Estimated by a model fitted to DFT

## zinc-blende BAs, Ba at a site normally held by B and one Be atom in place of a host B atom side by side
ML-predicted HSE06 results
charge-neutral pair binding energy: 1.28 eV

## rhombohedral LaAlO3 (R-3c), single W atom replacing Al with Cu on the La sublattice as its nearest neighbour
surrogate HSE06 results
energy gain upon Cu_La(0) + W_Al(+3) → Cu_La–W_Al(+3): 0.56 eV

## HfZrO4 (Pc), Y occupying one Hf site with the Co interstitial as its nearest neighbour, an ordered alloy
estimated HSE06 results
stabilization energy of the pair in Y_Hf(-1) + Co_i(+2) → Y_Hf–Co_i(+1): 0.46 eV

## alpha-SnO, substitutional Zn on the Sn site immediately neighbouring Y on the Sn sublattice
ML-HSE06 results
charge-conserving binding energy for Y_Sn(+1) + Zn_Sn(0) → Y_Sn–Zn_Sn(+1): 0.14 eV

## wurtzite GaN, As on Ga's site next to F on N's site
ML-HSE06 results
binding energy (positive if they attract) (between neutral defects): 1.77 eV

## zincite (ZnO), empty Zn lattice site next to Mn substituting for Zn
ML-HSE06 results
complex binding energy, Mn_Zn(0) + v_Zn(-2) → Mn_Zn–v_Zn(-2): 0.18 eV

## cuprite Cu2O, nearest-neighbour configuration of the Te-on-O substitution and the O vacancy
ML-HSE06 results
binding energy associated with Te_O(+2) + v_O(0) → Te_O–v_O(+2): 0.74 eV

## 4H-SiC, S_C-Cu_i complex
ML-HSE06 results
complex binding energy for total charge 0: 1.17 eV

## wurtzite AlN (P63mc), first-neighbour pair formed by Hf at a site normally held by Al and Ni on the Al sublattice
surrogate HSE06 results
reaction energy gain for Hf_Al(0) + Ni_Al(-2) → Hf_Al–Ni_Al(-2): 0.92 eV

## ferroelectric orthorhombic HfO2, Si on Hf's site next to interstitial Mn
ML-predicted HSE06 results
reaction energy gain for Si_Hf(0) + Mn_i(-1) → Si_Hf–Mn_i(-1): 1.3 eV

## rock-salt MgO, 1NN complex of Ga occupying one Mg site with Se on the O sublattice
ML-estimated HSE06 results
binding energy when E_F lies at mid-gap: 0.46 eV

## β-Ga2O3, Se_O-Be_i complex
ML-estimated HSE06 results
binding energy (positive if they attract) (between neutral defects): 0.19 eV

## diamond-cubic Ge, complex of the Na interstitial and Li at an interstitial site at nearest-neighbour separation
ML-HSE06 results
binding energy of the pair in charge state 0: 0.05 eV

## α-quartz SiO2, Ga_Si-H_i complex
ML-estimated HSE06 results
pair binding energy (Ga_Si(-1) + H_i(-1) → Ga_Si–H_i(-2)): -0.81 eV

## silicon, first-neighbour pair formed by Pd substituting for Si and an extra Na atom between lattice sites
ML-HSE06 results
association energy for Pd_Si(0) + Na_i(+1) → Pd_Si–Na_i(+1): 0.24 eV

## α-Al2O3, O_i defect adjacent to the As-on-Al substitution
surrogate HSE06 results
binding energy (positive if they attract) (As_Al(0) + O_i(-2) → As_Al–O_i(-2)): 1.06 eV